{"compound": "HgLi2SiTe4", "space_group": "I-4", "method": "ML-r2SCAN+rVV10", "hole mass [m_e]": 0.71}
{"compound": "C16H10AuN6NaO6", "space_group": "P2_1/c", "method": "ML-r2SCAN+rVV10", "hole mass [m_e]": 8.9}
{"compound": "Mn3Cd2YO8", "space_group": "P1", "method": "ML-r2SCAN+U", "hole mass [m_e]": 1.63}
{"compound": "B14H13PS", "space_group": "P2_1", "method": "ML-r2SCAN+rVV10", "hole mass [m_e]": 8.9}
{"compound": "LiMnTlF6", "space_group": "P42nm", "method": "ML-r2SCAN+U", "hole mass [m_e]": 7.4}
{"compound": "KGaZrCl6", "space_group": "P-31c", "method": "ML-r2SCAN+rVV10", "hole mass [m_e]": 8.4}
{"compound": "Pt2PdMg6O12", "space_group": "I-4", "method": "ML-r²SCAN", "hole mass [m_e]": 3.4}
{"compound": "NiRbF4", "space_group": "P4/n", "method": "ML-r2SCAN+U", "hole mass [m_e]": 2.86}